Estimated by a model fitted to DFT

P-3m1 CaZn2P2(10-11) on P63mc GaN(11-20) by estimated r²SCAN+rVV10 -> work of separation per unit area 1.13 J/m2
HfN (100) [Fm-3m]/CaF2 (110) [Fm-3m] by estimated r²SCAN+rVV10 (remark: this method failed a lab check: work of separation) -> work of separation per unit area 1.05 J/m2
Fm-3m LiF(100) on I-42d AgInTe2(001) by estimated r²SCAN+rVV10 -> work of separation per unit area 0.15 J/m2
In (101) [I4/mmm]/AgCuS (110) [Cmcm] by estimated r²SCAN+rVV10 (remark: this method failed a lab check: work of separation) -> work of separation per unit area 0.95 J/m2
P4/nmm PrOCl(001) on F-43m CdTe(100) by estimated r²SCAN+rVV10 -> work of separation per unit area 0.21 J/m2
LaSeF (0001) [P63/mmc]/Li3P (0001) [P63/mmc] by estimated r²SCAN+rVV10 -> work of separation per unit area 1.16 J/m2
I4/mmm Pa(110) on Fm-3m ScS(100) by estimated r²SCAN+rVV10 -> work of separation per unit area 1.88 J/m2
Mo5Si3 (110) [I4/mcm]/YbPd (110) [Pm-3m] by estimated r²SCAN+rVV10 -> work of separation per unit area 2.77 J/m2